Compound & Space group & Method & Hole mass [m_e] \\
\hline
monoclinic ordered CsBr$_{0.5}$Cl$_{2.5}$ & P2$_{1}$/m, no. 11 & ML-r²SCAN+rVV10 & 5.0 \\
monoclinic MnYb(HfO$_{3}$)$_{2}$ & C2/c, no. 15 & ML-r2SCAN & 31.9 \\
triclinic Ba$_{6}$Mg$_{2}$In$_{3}$BiAs$_{8}$F$_{4}$ & P$\bar{1}$, no. 2 & ML-r²SCAN+rVV10 & 0.79 \\
tetragonal lanthanum indium oxide LaInO$_{3}$ & I4/mcm, no. 140 & ML-r2SCAN & 1.14 \\
tetragonal Ba$_{3}$Mg$_{3}$Co$_{2}$Se$_{2}$N$_{4}$ & P4/mmm, no. 123 & ML-r2SCAN & 2.06 \\
Y(OH)2I & P21/m & ML-r2SCAN & 0.86 \\
orthorhombic BaMgMn$_{2}$Zn$_{2}$O$_{6}$ & Cmc2$_{1}$, no. 36 & ML-r2SCAN & 8.1 \\
Cs5SeSF & C2/c & ML-r²SCAN+rVV10 & 5.3 \\
trigonal LaTiSbO$_{6}$ & P$\bar{3}$1c, no. 163 & ML-r2SCAN & 4.3 \\
orthorhombic Eu$_{2}$Lu$_{3}$Al$_{13}$Te$_{18}$Se$_{8}$ & Pmn2$_{1}$, no. 31 & ML-r²SCAN+rVV10 & 30.8 \\
monoclinic C$_{24}$H$_{18}$Cu$_{2}$I$_{2}$N$_{4}$O$_{3}$ & C2, no. 5 & ML-r²SCAN+rVV10 & 7.4 \\
monoclinic lanthanum platinum niobium oxide LaPtNbO$_{6}$ & P2$_{1}$/m, no. 11 & ML-r2SCAN & 2.87 \\
orthorhombic rubidium thallium gold selenide RbTlAu$_{2}$Se$_{2}$ & Amm2, no. 38 & ML-r²SCAN+rVV10 & 0.78 \\
monoclinic strontium neptunium hafnium sulfide Sr$_{2}$NpHfS$_{6}$ & P2$_{1}$/c, no. 14 & ML-r2SCAN & 5.6 \\
rhombohedral NaSbSe$_{2}$ & R$\bar{3}$m, no. 166 & ML-r²SCAN+rVV10 & 0.76 \\
trigonal Si$_{9}$H$_{17}$BiO$_{3}$ & P3$_{1}$21, no. 152 & ML-r²SCAN+rVV10 & 2.30 \\